Surrogate-model predictions for known or invented materials:

Crystal  Space group  Case  Method  Remark  Result
radium scandium oxide Ra$_{3}$Sc$_{4}$O$_{9}$  R-3m, rhombohedral  (10-14) face, from the bulk band edges  ML-HSE  -  ionization potential 4.71 eV
GaAs$_{0.625}$P$_{0.1875}$Sb$_{0.1875}$/Ge, (001) orientation, at the in-plane lattice constant of GaAs  -  -  ML-HSE06 + spin-orbit coupling  this method failed a lab check  hole barrier from the first layer into the second -0.36 eV
palladium scandium oxide PdSc$_{2}$O$_{4}$  Pbcn, orthorhombic  -  ML-HSE  -  predicted band gap 2.85 eV
Ru  P63/mmc  dilute V solute  ML-r²SCAN  -  heat of solution from its element -0.66 eV